Formula & Symmetry & System & Theory & Migration energy ΔE_m [eV] \\
\hline
ordered Ga0.875Al0.125P & No. 216 & migration of the Al interstitial, ion charge: 3, path: the easiest & ML-r2SCAN on a learned potential's paths & 1.28 \\